ML estimates (not simulated directly)

Q: What does ML-r²SCAN+rVV10 give for In and Ba on each other's sites in Ba3In2P4 (Pnnm) (charge: 0)?
A: The E<sub>f</sub> (close antisite pair) is 2.3 eV.

Q: What does ML-PBE0 give for AuCl<sub>32</sub>La<sub>8</sub>Ra<sub>3</sub> (P1)?
A: The estimated energy gap is 2.4 eV.

Q: What does ML-r²SCAN+rVV10 give for Sn (R-3m)?
A: The average linear thermal expansion coefficient at 300 K is 12 10⁻⁶/K.

Task: estimate the ML-r2SCAN meta-GGA result for the (0001) surface of Ta4AlC2P (P-6m2).
Answer: work function φ 5.1 eV

Task: estimate the ML-r2SCAN meta-GGA result for the (10-1) surface of Mg3MoN4 (P21/m).
Answer: ionization potential 4.7 eV

Q: What does ML-r2SCAN meta-GGA give for Ca<sub>16</sub>O<sub>48</sub>Sn<sub>15</sub>Ti (P-1)?
A: The bulk modulus B<sub>0</sub> is 166 GPa.

Q: What does ML-HSE06 hybrid DFT give for Al<sub>4</sub>AsGe<sub>4</sub>O<sub>18</sub>Sc (Pm)?
A: The estimated energy gap is 5.0 eV.

Q: What does ML-r2SCAN meta-GGA give for BaCs<sub>4</sub>O<sub>18</sub>V<sub>6</sub> (R3c) (remark: without LO-TO splitting)?
A: The maximum zone-center phonon frequency (no LO-TO splitting) is 1008 cm-1.

Q: What does ML-r2SCAN meta-GGA give for the (310) surface of Pr3AlSi2 (praseodymium aluminum silicide) (Pnma)?
A: The work function φ is 3.3 eV.

Task: estimate the ML-r²SCAN with HSE06's shift result for Te<sub>60</sub>Ge<sub>19</sub>Si<sub>11</sub>S<sub>10</sub> glass (remark: a learned potential made the glass; this method failed a lab check).
Answer: estimated Tauc gap 0.7 eV

Task: estimate the ML-r²SCAN+D3 result for As<sub>48</sub>Se<sub>23</sub>Te<sub>22</sub>Sb<sub>7</sub> glass (remark: a learned potential made the glass).
Answer: energy of formation (E<sub>form</sub>) 0.1 eV/atom

Q: What does ML-r²SCAN+rVV10 give for AgSn4Se6 (Cm)?
A: The E<sub>f</sub> is -0.3 eV/atom.

Task: estimate the ML-r2SCAN meta-GGA result for CoNi3Pt (P21/m).
Answer: bare plasma frequency ω<sub>pl</sub> 5.2 eV

Task: estimate the ML model of a dielectric-dependent hybrid + SOC result for the β-Al<sub>1.25</sub>In<sub>0.25</sub>Ga<sub>0.5</sub>O<sub>3</sub>/β-(Al<sub>x</sub>Ga<sub>1−x</sub>)<sub>2</sub>O<sub>3</sub> (x = 0.25) heterojunction, (010) orientation, at the in-plane lattice constant of β-Al<sub>0.25</sub>Ga<sub>1.75</sub>O<sub>3</sub> (remark: this method failed a lab check).
Answer: barrier height for holes going from the first layer to the second layer -0.2 eV

Q: What does ML-r²SCAN+rVV10 give for CaCl2O2 (P-3m1)?
A: The bulk modulus B<sub>0</sub> is 26 GPa.

Task: estimate the ML-r²SCAN+rVV10 with HSE06 band edges result for TiN(001) on BaF2(110) (fluorite structure).
Answer: barrier height Φ<sub>Bn</sub> 1.9 eV

Task: estimate the ML-r2SCAN meta-GGA result for non-crystalline Ta<sub>54</sub>Zr<sub>46</sub> (remark: a learned potential made the glass).
Answer: density ρ 11.3 g/cm^3

Task: estimate the ML-r2SCAN meta-GGA result for MgNi<sub>4</sub>Rh (P6/mmm).
Answer: bare plasma frequency ω<sub>pl</sub> 4.5 eV

Q: What does ML-r2SCAN meta-GGA give for F<sub>5</sub>HgPd (C2/c)?
A: The m<sub>h</sub> is 0.9 mₑ.

Q: What does ML-r2SCAN meta-GGA give for the neutral N vacancy (VN) in Co<sub>7</sub>CuN<sub>2</sub> (Fm-3m) (N-rich chemical potentials)?
A: The energy of formation is 0.6 eV.

Q: What does ML-r2SCAN meta-GGA give for Rh<sub>5</sub>SbSi<sub>4</sub>Sr<sub>3</sub>Y<sub>2</sub> (P4/mmm)?
A: The E<sub>f</sub> is -1.0 eV/atom.

Q: What does ML-r²SCAN+U give for AgMn<sub>7</sub>O<sub>12</sub> (Pmc2<sub>1</sub>) (at 300 kelvin)?
A: The isotopically pure lattice thermal conductivity is 2.9 W/mK.

Task: estimate the ML-r2SCAN meta-GGA result for crystalline Tc3Pt on amorphous HfO2 (remark: a learned potential made the glass).
Answer: ideal work of separation with unrelaxed surfaces 2.2 J m-2

Task: estimate the ML-r2SCAN meta-GGA result for Hf<sub>5</sub>NSn<sub>3</sub> (P6<sub>3</sub>/mcm) (remark: without LO-TO splitting).
Answer: maximum zone-center phonon frequency (no LO-TO splitting) 505 cm-1